Rough figures, taken from calculations and perturbed at random

approximate HSE06 predicts that Ti at a site normally held by Hf directly beside substitutional Sr on the Hf site in polar orthorhombic HfO2 (remark: the host may rearrange around Sr_Hf–Ti_Hf(0)) has a 0/-2 transition level relative to the CBM (downward) of 5.31 eV.